ML-r2SCAN predicts that Zn2InTi2TaO10 [Cm] has a static ε_r of 34.3.
ML-r2SCAN+rVV10 and HSE06 gives SrMn2Sb2 [I4/mmm] a static ε_r of 22.5.
ML-r2SCAN+U and HSE06 predicts that Y3V4O12 [P21] has a static ε_r of 25.3.
ML-r2SCAN predicts that LaY2ScSb2O9 [Cc] has a static ε_r of 20.3.
ML-r2SCAN+U and HSE06 gives CaMn3(P2O7)2 [P2_1/c] a static ε_r of 8.5.
ML-r2SCANh gives Sr5Ta2O10 [Cmc2_1] a static ε_r of 18.4.
ML-r2SCAN gives Al2Ga4BSb4P [I-4m2] a static ε_r of 14.3.
ML-r2SCAN+U and HSE06 predicts that Y2NiCoO6 [P2_1/c] has a static ε_r of 17.4.